Formula; Symmetry; Case; Functional; Remark; Result
a-Ge–Ti–Si–O (20 at.% Ge, 8.3 at.% Ti, 5 at.% Si and 66.7 at.% O); -; -; ML-r2SCAN; a learned potential made the glass; static relative permittivity ε_r 7.24
PtSb(10-10)/tetragonal PbTiO3(100) interface; -; -; ML-r²SCAN+rVV10; this method failed a lab check; separation work 0.44 J/m²
Cd2Sn2Sb3P; C2; (001) surface; ML-r²SCAN+rVV10; -; γ_surf 0.58 J/m²
La2MgPtAl3Ge2; Amm2, No. 38; -; ML-r2SCAN; -; bulk modulus K 84 GPa
TiZnTa; Imma, No. 74; (103) face; ML-r2SCAN; -; work function Φ 4.03 eV
U2Os12Si7; P-6; -; ML-r2SCAN; -; bulk modulus K 269 GPa
Fe9H14N4S; P-1, No. 2; -; ML-r²SCAN+rVV10; -; modulus of elasticity in shear 17.4 GPa
bilayer Mn2S3; -; -; ML-r²SCAN+rVV10; this method failed a lab check; interfacial work of separation 0.399 J/m²
a-GeTeS (atomic ratio Ge:Te:S = 19:11:70); -; -; ML-r²SCAN+rVV10; a learned potential made the glass; mass per unit volume 2.91 g/cm3
P-3m1 Sm2O2Se(01-11) on Fm-3m HfO2(110); -; -; ML-r²SCAN+rVV10; this method failed a lab check; separation work 1.52 J/m²
Mg2MnSnO6; R3; -; ML-r2SCAN; -; modulus of elasticity in shear 105 GPa
Ti2AlC(0001)/VN(100) interface; -; -; ML-r²SCAN+rVV10; this method failed a lab check; separation work 3.79 J/m²